Approximate values from a learned model for materials that may not exist (not first-principles results):

- BiNiCs in F$\bar{4}$3m: ML-DFT-r2SCAN (remark: without LO-TO splitting) top optical phonon 199 cm⁻¹
- CdSi2O3·2H2O in P21/c: ML-r2SCAN+D4 (remark: without LO-TO splitting) top optical phonon 3734 cm⁻¹
- Mg$_{2}$Ag$_{2}$Sr$_{3}$P$_{4}$ in P$\bar{3}$m1: ML-r2SCAN+rVV10 (remark: without LO-TO splitting) top optical phonon 324 cm⁻¹
- C$_{16}$H$_{16}$ClNO$_{2}$S$_{2}$ in Pc: ML-r2SCAN+rVV10 (remark: without LO-TO splitting) top optical phonon 3166 cm⁻¹